These notes report only estimates from a machine-learned model of what the named methods would give, not calculations or measurements. Some random noise has been added.

The predicted E_bind for neutral defects (> 0 is attractive) for the La_{Si}-Re_{Si} complex in silicon, using ML-HSE06, is about 2.6 eV.
The ML-HSE06 result for the binding energy Eb for neutral pair from neutral constituents (energy released on pairing) of Sb on N's site next to W on B's site in BN (F-43m) is 0.5 eV.
In this work, the Eb for neutral pair from neutral constituents (isolated defects minus complex) for the Li-N pair (Li_i–N_i) in zinc-blende Si0.5Ge0.5 (an ordered alloy) at the ML-HSE06 level is 1.5 eV.
The ML-HSE06 number for the binding energy (positive if they attract) (between neutral defects) of Li on Ge's site next to Re on Si's site in zinc-blende SiGe (F-43m, an ordered alloy) is 2.7 eV.
In ML-HSE06, the binding energy E$_b$ (positive = bound) for neutral defects associated with Hf on Ti's site next to interstitial Mn in tetragonal SrTiO3 (I4/mcm) is 1.3 eV.
The segregation energy (best interface site versus semiconductor bulk, negative values favour pile-up) for one Al atom in place of a host Ge atom at the Pt2Ge/Ge(111) interface (remark: an idealized interface), according to ML-r2SCAN, is -1.4 eV.
When the (Pt_Si–Ag_Ge) defect complex in zinc blende GeSi (atomically ordered alloy) is treated with ML-HSE06, the binding energy (neutral pair from neutral constituents, isolated defects minus complex) is about 0.25 eV.
The table lists the ML-r2SCAN bulk-to-interface segregation energy for an extra F atom between lattice sites at an interface site in the Si0.9Ge0.1O2/Si(100) stack (remark: an idealized interface; a learned potential made the glass) as -3.6 eV.
